Approximate values from a learned model for materials that may not exist:

C4 Mg1 N4 Ni1 in P4₂/mcm, No. 132, (111) slab, from the bulk band edges; ML-r²SCAN; ionisation energy: 6.93 eV
HfO3 in Cmcm, (112) surface, from the bulk band edges; ML-r²SCAN+rVV10; ionisation energy: 6.62 eV
CdOs5O11 in Pnma, (010) surface, from the bulk band edges; ML-r²SCAN; ionisation energy: 5.31 eV
O3 Si1 Sn1 in P2₁/c, No. 14, (100) slab, from the bulk band edges; ML-r²SCAN+rVV10; ionisation energy: 5.52 eV
Sn6TeO8 in F-43m, (100) surface, from the bulk band edges; ML-HSE; ionisation energy: 5.57 eV
F6 Ge1 Tl2 in P3̄m1, No. 164, (0001) slab, from the bulk band edges; ML-r²SCAN; ionisation energy: 7.47 eV
O3 Ra1 Zn2 in Immm, No. 71, (011) slab, from the bulk band edges; ML-HSE; ionisation energy: 3.68 eV
As3 Ca2 Cu1 Zn2 in P6₃/mmc, No. 194, (101̄3) slab, from the bulk band edges; ML-r²SCAN; ionisation energy: 3.33 eV
Ba1 F6 In1 Mg1 in P3m1, No. 156, (112̄0) slab, from the bulk band edges; ML-r²SCAN; ionisation energy: 5.58 eV
Ba2 Hf1 Se4 in P2₁/m, No. 11, (101̄) slab, from the bulk band edges; ML-HSE; ionisation energy: 4.83 eV
Al2 C1 N2 O2 in P3̄m1, No. 164, (0001) slab, from the bulk band edges; ML-r²SCAN; ionisation energy: 7.36 eV
NaF in Fm-3m, (110) surface, from the bulk band edges; ML-HSE; ionisation energy: 8.54 eV
C1 N2 O1 Sr2 in Ibam, No. 72, (010) slab, from the bulk band edges; ML-HSE; ionisation energy: 4.25 eV
O20 P4 Zr3 in P1̄, No. 2, (010) slab, from the bulk band edges; ML-r²SCAN; ionisation energy: 8.68 eV
ZrTiO4 in P2/c, (010) surface, from the bulk band edges; ML-r²SCAN; ionisation energy: 8.08 eV
C₁₃H₁₇N₃O in Cc, No. 9, (221̄) slab, from the bulk band edges; ML-r²SCAN; ionisation energy: 5.34 eV